Learned estimates of DFT results.

formula & symmetry & theory & electrical resistivity at 300 K [μΩ-cm] \\
\hline
Cu13Al3 & Amm2 & ML-DFT-PBEsol & 4.8 \\
SbAs & Fm$\bar{3}$m, #225 & ML-PBEsol + spin-orbit coupling & 19.8 \\
Ti$_2$O & P$\bar{3}$m1, #164 & ML-DFT-r2SCAN & 19.1 \\
Mg5Si3 & P63/mcm & ML-DFT-PBEsol & 53 \\
Rb3Zr5Si6Sb3N & I4/mmm & ML-DFT-r2SCAN & 39.3 \\
LaAg$_2$GaGe & P4/nmm, #129 & ML-DFT-r2SCAN & 23.2 \\
Ti$_2$BeAlN & R3m, #160 & ML-DFT-PBEsol & 17.1 \\
Li$_3$V$_{12}$FeCu$_{12}$ & Cmmm, #65 & ML-DFT-r2SCAN & 45.0 \\